Machine-learning estimates for possibly hypothetical materials.

[ML-r2SCAN+rVV10] Cs3Nb3S2Br12O (space group C2): ΔH_f = -1.51 eV per atom
[ML-hybrid DFT (HSE06)] Fr₃BiO₄ (space group P1̄, triclinic): estimated VBM–CBM gap = 2.60 eV